{"formula": "NiCoMnTe3", "sg": "P21/m, monoclinic", "xc": "ML-HSE06 hybrid DFT", "predicted bandgap energy [eV]": 0.00}
{"formula": "Sn9Ge3O23", "sg": "Pbcn, orthorhombic", "xc": "ML-r²SCANh", "static dielectric constant ε_0": 12.0}